* Li3TeF [Pm-3m]: ML-r2SCAN meta-GGA isotopically pure average lattice thermal conductivity at 300 K (r2SCAN, BTE) 2.8 W m-1 K-1
* Cu2ZnTiS4 (copper zinc titanium sulfide) [I-42m]: ML-r2SCAN meta-GGA B<sub>0</sub> 83 GPa
* tetragonal LaSb<sub>2</sub>Al<sub>2</sub> (103) [#139]: ML-r2SCAN meta-GGA vacuum work function 3.9 eV
* tetragonal CsAgF<sub>6</sub> [#132]: ML-r2SCAN meta-GGA m<sub>h</sub>* 4 mₑ
* monoclinic HgSbO<sub>2</sub> [#9]: ML-r²SCAN+rVV10 enthalpy of formation -1.0 eV atom⁻¹
* monolayer Bi2Se3 on Sn(101): ML-r²SCAN+rVV10 energy per unit area to separate the interface into unrelaxed slabs 0.4 J m⁻²
* Hg<sub>0.4375</sub>Cd<sub>0.5625</sub>S<sub>0.6875</sub>Se<sub>0.3125</sub>/GaAs heterojunction, coherently strained to (001)-oriented GaP: ML-HSE06 + spin-orbit coupling (remark: this method failed a lab check) band offset CBM(GaAs) − CBM(Hg<sub>0.4375</sub>Cd<sub>0.5625</sub>S<sub>0.6875</sub>Se<sub>0.3125</sub>) 1.2 eV
* tetragonal CuHgBeAlTe<sub>4</sub> [#82], temperature: 300: ML-r2SCAN meta-GGA isotopically pure average lattice thermal conductivity at 300 K (r2SCAN, BTE) 3 W m-1 K-1
* monoclinic ordered In<sub>0.2</sub>Al<sub>0.8</sub>As (100) [#4]: ML-r2SCAN meta-GGA surface energy γ 0.7 J m⁻²
* spinel GeSi<sub>2</sub>N<sub>4</sub>, temp. 300 K: ML-r2SCAN meta-GGA phonon thermal conductivity of the isotopically pure crystal 84 W m-1 K-1
* amorphous ZrO<sub>2</sub> with a Nb<sub>3</sub>Ir metal gate, with 2 interfacial O atoms per nm²: ML-r2SCAN meta-GGA (remark: a learned potential made the glass; this method failed a lab check) effective work function 3.9 eV
* orthorhombic Ba<sub>2</sub>AcZr<sub>3</sub>AsO<sub>8</sub> [#51], H at an interstitial site: an ML model of the study of a defect (r²SCAN, against HSE06's band edges) (remark: further charges may be stable) defect formation energy for a midgap Fermi level, minimized over the allowed atomic chemical potentials 1.1 eV
* tetragonal Hf<sub>2</sub>ZnIn [#123]: ML-r2SCAN meta-GGA shear modulus 54 GPa
* Cu host with Au solute at T = 550 K: ML-r2SCAN meta-GGA GB segregation free energy -0.3 eV
* monoclinic AgBSeS [#12]: ML-r²SCAN and r²SCAN+rVV10 optical permittivity ε<sub>opt</sub> 6.8
* BaPa2Cu3Bi4O16 [P2]: ML-HSE06 hybrid DFT predicted band gap 0.7 eV